ML-HSE06 + SOC predicts that the Al0.1875Ga0.8125P0.5625Sb0.4375/Al0.9375In0.0625As heterojunction grown on InAs(001) (remark: this method failed a lab check) has a conduction band step from Al0.1875Ga0.8125P0.5625Sb0.4375 to In0.0625Al0.9375As of 0.10 eV.
ML-r2SCAN+rVV10 gives amorphous Zn58Sn42 oxide (remark: a learned potential made the glass) a mass density ρm of 6.18 g cm⁻³.
ML-DFT (r2SCAN) gives MgRhMn (I4mm) an estimated VBM–CBM gap of 0.00 eV.
ML-r2SCAN+rVV10 predicts that cubic Cu3VS4(110) with a tetragonal NbAs(001) overlayer (remark: this method failed a lab check) has a work of interfacial separation of 2.50 J m⁻².
ML-DFT (r2SCAN) predicts that amorphous Al2O3–La2O3 (81 mol% Al2O3, 19 mol% La2O3) (remark: a learned potential made the glass) has a total dielectric constant (electronic + ionic) of 11.8.
ML-r2SCAN with HSE06's shift predicts that amorphous W48Y43Si9 oxide (remark: a learned potential made the glass; this method failed a lab check) has an estimated Tauc gap energy ET of 4.40 eV.
ML-r2SCAN+U predicts that monoclinic PtCoNd2O6 (P21/c) has a mh* of 2.42 m0.
ML-r2SCAN+rVV10 predicts that orthorhombic GeF2(011) with a trigonal CaI2(0001) overlayer (remark: this method failed a lab check) has a work of interfacial separation of 0.14 J m⁻².